Surrogate-model predictions

monoclinic ZrO2 (P21/c), Si on Zr's site next to interstitial Co | ML-predicted HSE06 (remark: shallow levels aren't counted) | (1+/0) defect level above the top of the valence band 3.88 eV
cubic Y₂O₃ (Ia-3), Li–Be defect pair (Liᵢ–Be_Y) | estimated HSE06 | complex binding energy (> 0 is attractive) for (Be_Y–Liᵢ)²⁺ formed from Be_Y¹⁺ + Liᵢ¹⁺ 0.62 eV
zinc-blende GaAs, K–S defect pair (Kᵢ–S_As) | ML-estimated HSE06 | complex binding energy (> 0 is attractive) for Fermi level at the valence band maximum -0.36 eV
alpha-GaN, Na–Li defect pair (Naᵢ–Li_Ga) | ML-estimated HSE06 (remark: shallow levels aren't counted) | acceptor ionization energy (0/1-) 0.59 eV
α-Al₂O₃, vacancy–C defect pair (VAl–CO) | ML-HSE06 | complex binding energy (> 0 is attractive) for (C_O–V_Al)¹⁺ formed from C_O³⁺ + V_Al²⁻ 6.03 eV
monoclinic HfO₂ (P2₁/c), vacancy–O defect pair (VO–OHf) | ML-predicted HSE06 | complex binding energy (> 0 is attractive) for (O_Hf–V_O)²⁺ formed from O_Hf⁰ + V_O²⁺ 1.26 eV
cubic In₂O₃, O–Sc defect pair (Oᵢ–Sc_In) | ML-estimated HSE06 | complex binding energy (> 0 is attractive) for (Sc_In–Oᵢ)⁰ formed from Sc_In⁰ + Oᵢ⁰ 0.56 eV
MgO (Fm-3m), I–Ga defect pair (IO–GaMg) | ML-predicted HSE06 | complex binding energy (> 0 is attractive) for (Ga_Mg–I_O)²⁺ formed from Ga_Mg¹⁺ + I_O¹⁺ -0.06 eV
InGaZnO₄ (P2/m), Zn–K defect pair (Znᵢ–Kᵢ), an ordered alloy | ML-predicted HSE06 | complex binding energy (> 0 is attractive) for (Kᵢ–Znᵢ)¹⁺ formed from Kᵢ¹⁺ + Znᵢ⁰ 0.25 eV
wurtzite AlN (P6₃mc), P–C defect pair (PN–CN) | ML-estimated HSE06 | complex binding energy (> 0 is attractive) for (C_N–P_N)²⁺ formed from C_N¹⁺ + P_N¹⁺ 1.57 eV
h-BN, Be–Ag defect pair (BeB–AgB) | ML-estimated HSE06 (remark: shallow levels aren't counted) | donor ionization energy (1+/0) 5 eV
3C-SiC, Li–Be defect pair (Liᵢ–Be_C) | surrogate HSE06 | complex binding energy (> 0 is attractive) for Fermi level at the valence band maximum 0.41 eV
cubic AlAs, Zr–N defect pair (ZrAl–NAs) | estimated HSE06 (remark: shallow levels aren't counted) | (0/1-) defect level below the bottom of the conduction band 0.25 eV
3C-GaP, W–Se defect pair (WGa–SeP) | ML-estimated HSE06 (remark: shallow levels aren't counted) | donor ionization energy (1+/0) 0.86 eV
C (Fd-3m), S–vacancy pair moving on the C sublattice, diamond-cubic, 2- charge state | ML-estimated HSE06 | migration barrier 7.52 eV
diamond-cubic Ge (Fd-3m), Cr–N defect pair (Crᵢ–N_Ge) | surrogate HSE06 | complex binding energy (> 0 is attractive) for (N_Ge–Crᵢ)⁰ formed from N_Ge¹⁻ + Crᵢ¹⁺ 1.67 eV
α-SnO, C–Ge defect pair (Cᵢ–Ge_Sn) | estimated HSE06 | complex binding energy (> 0 is attractive) for (Ge_Sn–Cᵢ)⁰ formed from Ge_Sn⁰ + Cᵢ⁰ 0.43 eV
cuprite (Cu₂O), C–P defect pair (Cᵢ–P_O) | surrogate HSE06 (remark: shallow levels aren't counted) | acceptor ionization energy (0/1-) 1.54 eV
TiO2 (P42/mnm), Be migration by the vacancy mechanism, rutile, on Ti's site, paired with a vacancy of Ti, charge -6 | surrogate r2SCAN | migration barrier 1.48 eV
ZnTe (F-43m), vacancy–Sn defect pair (VTe–SnZn) | ML-predicted HSE06 | complex binding energy (> 0 is attractive) for neutral defects 0.9 eV
2H-WS2 (P63/mmc), F on S's site next to interstitial H | ML-HSE06 | complex binding energy (> 0 is attractive) for (F_S–Hᵢ)²⁺ formed from F_S¹⁺ + Hᵢ¹⁺ -0.02 eV
alpha-BeO, vacancy–In defect pair (VO–InBe) | ML-predicted HSE06 | complex binding energy (> 0 is attractive) for (In_Be–V_O)¹⁺ formed from In_Be¹⁺ + V_O⁰ 2.93 eV
GeO₂ (P4₂/mnm), In–vacancy pair moving on the Ge sublattice, rutile, 5- charge state | estimated HSE06 | migration barrier 2.55 eV
zircon-type HfSiO₄, vacancy–Ga defect pair (VSi–GaHf) | ML-predicted HSE06 (remark: shallow levels aren't counted) | acceptor ionization energy (0/1-) 1.28 eV
cubic ZnSe, O–As defect pair (Oᵢ–As_Se) | ML-estimated HSE06 (remark: shallow levels aren't counted) | acceptor ionization energy (0/1-) 0.81 eV
HfZrO₄ (Pc), vacancy–Al defect pair (VHf–AlZr), an ordered alloy | estimated HSE06 | complex binding energy (> 0 is attractive) for (Al_Zr–V_Hf)³⁻ formed from Al_Zr¹⁻ + V_Hf²⁻ 0.49 eV
diamond cubic Si (Fd-3m), Mn–Cr defect pair (Mnᵢ–Crᵢ) | ML-HSE06 | complex binding energy (> 0 is attractive) for (Crᵢ–Mnᵢ)²⁺ formed from Crᵢ¹⁺ + Mnᵢ¹⁺ 0.35 eV
2H-WSe₂ (P6₃/mmc), H–F defect pair (Hᵢ–F_Se) | ML-predicted HSE06 | complex binding energy (> 0 is attractive) for (F_Se–Hᵢ)¹⁺ formed from F_Se⁰ + Hᵢ¹⁺ 0.36 eV
β-Si3N4 (P63/m), Nb on Si's site next to interstitial Fe | ML-HSE06 (remark: shallow levels aren't counted) | (1-/2-) defect level above the top of the valence band 5.37 eV
sinoite (Si₂N₂O), W–Ga defect pair (WSi–GaSi) | ML-predicted HSE06 (remark: shallow levels aren't counted) | acceptor ionization energy (0/1-) 3.71 eV
SiO₂ (P3₂21), F–vacancy pair moving on the O sublattice, α-quartz, 3+ charge state | ML-predicted r2SCAN | migration barrier 3.2 eV
rutile SnO2 (P42/mnm), Mg on Sn's site next to Zn on Sn's site | estimated HSE06 | complex binding energy (> 0 is attractive) for Fermi level at the conduction band minimum -1.52 eV